Learned estimates of DFT results for real and hypothetical materials.

## β-(AlxGa1−x)2O3 (x = 0.75)/β-AlxIn1−xGaO3 (x = 0.5) heterojunction (substrate: β-Al0.5Ga1.5O3(001))
an ML model of a dielectric-dependent hybrid + spin-orbit coupling results
remark: this method failed a lab check
valence band offset of the first layer with respect to the second layer: -0.59 eV

## InHfNbO6 (#102)
ML-r²SCAN results
K0: 209 GPa

## LuNiSb(100) on top of NdNbO4(110)
ML-r²SCAN+rVV10 with HSE06 band edges results
remark: 4f levels left out
valence band offset of the film with respect to the substrate: 4.23 eV

## amorphous Zr0.68Lu0.32O1.455N0.257
ML-r²SCAN+rVV10 results
remark: a learned potential made the glass
tensile modulus: 134 GPa

## AgAsS2 (R-3)
ML-HSE06 results
predicted energy band gap: 2.31 eV

## amorphous Fe63Zr14Al6Si17
ML-r²SCAN results
remark: a learned potential made the glass
formation energy E_f: -0.15 eV per atom

## YCa3N3 (#174)
ML-r²SCAN results
heat of formation: -1.14 eV per atom

## LaxY1−xGaO3 (x = 0.5)/KTaO3 heterojunction (substrate: PrScO3(001))
an ML model of a dielectric-dependent hybrid + spin-orbit coupling results
remark: this method failed a lab check
valence band offset of the first layer with respect to the second layer: -0.06 eV

## Sc3Sn2N2 (R-3m), (0001) surface
an ML model of the study of adsorption in HSE06 (starting from r²SCAN+rVV10's structures) results
CO adsorption energy (HSE06): -0.16 eV

## Nb(110) bonded to Ta-ended Ta2N(10−11) (ε-Fe2N type)
ML-r²SCAN+rVV10 results
remark: this method failed a lab check
work of separation: 4.52 J m-2

## amorphous Si62Y23Sc15 oxide
ML-r²SCAN results
remark: a learned potential made the glass
energy of formation: -3.22 eV per atom

## AgBS2 (#167), (0001) surface
ML-r²SCAN results
ionization potential (IP): 5.84 eV